These calculated values have been blurred a little, so none is exact.

Note on a vacancy of O next to a vacancy of O in cubic Sc2O3 (Ia-3): binding energy (positive if they attract) (v_O(0) + v_O(+1) → v_O–v_O(+1)) with approximate DFT-HSE06 is about 0.3 eV.
The value we adopt for the approximate PBE0 binding energy (positive if they attract) (Ge_Si(0) + v_Si(-4) → Ge_Si–v_Si(-4)) of silicon-site germanium paired with a vacant silicon site in β-trisilicon tetranitride (P63/m) (remark: Ge_Si–v_Si(-4) may not be converged; Ge_Si–v_Si can rearrange into a lower defect; v_Si(-4) may not be converged; v_Si can rearrange into a lower defect) is 0.5 eV.
Approximate HSE06 + spin-orbit coupling puts the hole barrier from the first layer into the second for In0.6875Al0.125Ga0.1875P/GaAs0.875P0.125 on AlAs(001) at about -0.61 eV.
Checked the approximate r2SCAN+rVV10 with HSE06 band edges hole barrier from the lower sheet into the upper for PtTeSe on PtSe2 (remark: this method failed a lab check: barrier for holes) and got about -0.4 eV.
When N on O's site next to Si on Hf's site in HfO2 (Pca21) is treated with approximate DFT-HSE06, the binding energy (positive if they attract) (N_O(+3) + Si_Hf(0) → N_O–Si_Hf(+3)) is about 2.3 eV.
The approximate r2SCAN (Ansatz, unrelaxed) segregation energy from the bulk for B for Ge in plane 1 (site 3, with 1 Ti, 2 Ge and 1 Si as neighbours) at a contact of amorphous Ti0.33(Si,Ge)0.67 on Si0.5Ge0.5, sample 2 is 0.56 eV.
Within approximate DFT-r2SCAN, the migration barrier (in all three dimensions) for argon diffusing interstitially in zincblende gallium monophosphide (net charge 0) comes to 0.32 eV.
The approximate DFT-r2SCAN number for the upper bound on the migration barrier (in all three dimensions) of germanium diffusing interstitially in zircon-type ZrSiO4 (net charge +4) (remark: r2SCAN's barrier changed by +0.51 eV from the smaller supercell to the larger, so it may not be converged in the cell's size) is about 2.54 eV.
The table lists the approximate DFT-HSE06 binding energy (positive if they attract) (between neutral defects) for gallium-site scandium paired with a vacant nitrogen site in wurtzite gallium mononitride as about 0.4 eV.
As for a vertical HfSSe/PtTeSe heterostructure of monolayers, the electron barrier from the lower sheet into the upper with approximate r2SCAN+rVV10 with HSE06 band edges comes out at 0.1 eV.
Evaluating the partition energy (inside Si0.75Ge0.25 less inside Si) for Zn substituting for Ge or Si at the Si0.75Ge0.25/Si(110) heterointerface (1.19·10¹⁴ at./cm²) (remark: the alloy is an ordered stand-in) with approximate DFT-HSE06 gives -0.31 eV.
Result for the ScGe2(021) (Cmcm)/YPd3(110) (Pm-3m) interface, approximate r2SCAN+rVV10 level, work of separation: about 3.41 J/m².
At the approximate r2SCAN+rVV10 with HSE06 band edges level, the valence offset (film less substrate) for Fd-3m Ge(110) on Pnma Sb2Se3(100) is 1.8 eV.
The entry for Si on Hf's site next to W on Hf's site in HfZrO4 (Pc, an ordered alloy) (remark: some electrons of Si_Hf–W_Hf(-6) may be the host's own; Si_Hf–W_Hf(-6) may not be converged; the host may rearrange around Si_Hf–W_Hf(-6)) records the approximate DFT-HSE06 metastable transition level below conduction band (-5/-6) as about 0.80 eV.
[approximate PBE0] The transition level above valence band (+4/+3) for oxygen-site carbon paired with hafnium-site silicon in monoclinic hafnium(IV) oxide is about 3.34 eV.
